Q: What does an ML model of the study of adsorption in HSE06 (starting from r²SCAN's structures) give for a (011) slab of LiMg2Al2PTe4 in P21/c?
A: The adsorption energy of S by HSE06 is -0.33 eV.

Q: What does ML-r2SCAN meta-GGA give for the (01-12) surface of Co3Sn2SeS in R3m?
A: The work function is 4.66 eV.

Q: What does ML-HSE06 with spin–orbit coupling give for Al0.375Ga0.625As0.4375P0.5625/In0.625Ga0.375As0.625Sb0.375 on InAs0.9375Sb0.0625(110) (remark: this method failed a lab check)?
A: The electron barrier from the first layer into the second is -0.12 eV.

Q: What does ML-r2SCAN meta-GGA give for crystalline MoTaC2 on amorphous Al2O3 (remark: a learned potential made the glass; this method failed a lab check)?
A: The effective work function is 4.04 eV.

Q: What does ML-r²SCAN+rVV10 with HSE06 band edges give for a Se-for-Br substitution in RbBr3 in Pnma (remark: further charges may be stable)?
A: The transition level above valence band (+1/0) is 1.12 eV.

Task: estimate the ML-DD-RSH-CAM result for a N-for-S substitution in YS2 in C2/m (remark: further charges may be stable).
Answer: transition level above valence band (0/-1) 1.89 eV

Task: estimate the ML model of a dielectric-dependent hybrid with spin–orbit coupling result for the β-(InxGa1−x)2O3 (x = 0.125)/β-(AlxGa1−x)2O3 (x = 0.625) interface (substrate: β-AlIn0.5Ga0.5O3(001)) (remark: this method failed a lab check).
Answer: electron barrier from the first layer into the second 1.19 eV

Task: estimate the ML-r²SCAN+rVV10 result for a (21-30) slab of KAu3SnSi2Te6 in P312.
Answer: surface energy 0.32 J/m2

Task: estimate the ML-r²SCAN with HSE06 band edges result for F on O's site in InGaO3 in P63/mmc (remark: further charges may be stable).
Answer: transition level above valence band (+1/0) 3.27 eV

Task: estimate the ML-r²SCAN+rVV10 with HSE06 band edges result for monolayer WS2 on Td-MoTe2 (remark: this method failed a lab check).
Answer: electron barrier 0.95 eV

Task: estimate the ML-r²SCAN+rVV10 result for C43H42Si15 glass (ρ = 1.889 g/cm³) (remark: a learned potential made the glass).
Answer: Young's modulus 98 GPa

Q: What does ML-HSE06 hybrid DFT give for Ag2CdCl4 in P3m1?
A: The electronic permittivity is 3.33.

Task: estimate the ML-r2SCAN meta-GGA result for La3Sc4Ga6Sb9Pd18 in P4/mmm.
Answer: formation energy -0.84 eV/atom

Q: What does ML-r2SCAN meta-GGA give for the (20-21) surface of Li4NdGa3Si2Pt in P-6m2?
A: The work function is 3.53 eV.

Q: What does ML-HSE06 with spin–orbit coupling give for GaAs/Zn0.875Mg0.125S0.6875Te0.3125 on GaAs(001) (remark: this method failed a lab check)?
A: The electron barrier from the first layer into the second is 0.22 eV.

Q: What does ML-r²SCAN+rVV10 give for amorphous Bi86Ca14 at 2.591 g/cm³ (remark: a learned potential made the glass)?
A: The Young's modulus is 44.2 GPa.

Q: What does ML-r²SCAN with HSE06 band edges give for Ni5Ga3 on a diamond (111) substrate (remark: this method failed a lab check)?
A: The electron barrier is 4.28 eV.

Task: estimate the ML-r2SCAN meta-GGA result for LaY5P6 in C2/m.
Answer: plasma frequency 1.42 eV

Task: estimate the ML-HSE06 hybrid DFT result for a Sn-for-In substitution in In3TlP4 in P-43m (remark: further charges may be stable).
Answer: transition level above valence band (0/-1) 1.39 eV

Q: What does ML-r²SCAN+rVV10 with HSE06 band edges give for the LaAlO3 (10−14)–Bi (0001) interface?
A: The electron barrier is 1.85 eV.

Task: estimate the ML model of a learned potential result for amorphous As23Al8Sb69.
Answer: density 5.59 g/cm³

Task: estimate the ML-r²SCAN+rVV10 result for a (110) slab of PbSO4 in C2/m.
Answer: ionization potential 6.85 eV

Task: estimate the ML-r²SCAN+rVV10 result for Bi19Sb14Se67 glass (remark: a learned potential made the glass).
Answer: Young's modulus 20.2 GPa

Task: estimate the ML-HSE06 hybrid DFT result for Tl2NiMn2O6 in R-3.
Answer: predicted band gap 1.87 eV